Rough figures, taken from calculations and perturbed at random

{"compound": "Si", "system": "Se–Ge complex (Se_Si–Ge_Si)", "method": "approximate HSE06 hybrid DFT", "binding energy (positive if they attract) (Ge_Si(0) + Se_Si(+2) → Ge_Si–Se_Si(+2)) [eV]": 0.31}
{"compound": "wurtzite AlN", "space_group": "P63mc", "system": "Hf on Al's site next to S on N's site", "method": "approximate HSE06 hybrid DFT", "binding energy (positive if they attract) (Fermi level at the conduction band's bottom) [eV]": 1.1}
{"compound": "β-Ga2O3", "space_group": "C2/m", "system": "S–Be complex (S_O–Be_Ga)", "method": "approximate HSE06 hybrid DFT", "binding energy (positive if they attract) (Be_Ga(-1) + S_O(0) → Be_Ga–S_O(-1)) [eV]": 0.48}
{"compound": "monoclinic HfO2", "system": "vacancy–Nb complex (V_O–Nb_Hf)", "method": "approximate HSE06 hybrid DFT", "binding energy (positive if they attract) (Nb_Hf(+1) + v_O(+1) → Nb_Hf–v_O(+2)) [eV]": 0.17}
{"compound": "4H-SiC", "system": "Ti–Be complex (Ti_Si–Be_Si)", "method": "approximate HSE06 hybrid DFT", "binding energy (positive if they attract) (Be_Si(-2) + Ti_Si(0) → Be_Si–Ti_Si(-2)) [eV]": 0.47}
{"compound": "GaN", "system": "In–Be complex (In_Ga–Be_Ga)", "method": "approximate HSE06 hybrid DFT", "binding energy (positive if they attract) (Fermi level at the valence band's top) [eV]": -0.04}